Learned estimates of DFT results for real and hypothetical materials (not simulated directly):

formula  method  remark  result
amorphous 44.6HfO2–27.2SrO–19.6ZrO2–8.7Al2O3 (mol%)  ML-r2SCAN+rVV10  a learned potential made the glass  ΔEf -3.56 eV atom⁻¹
amorphous 66.3HfO2–25SiO2–8.7Ta2O5 (mol%)  ML-r2SCAN+rVV10  a learned potential made the glass  density 7.43 g/cc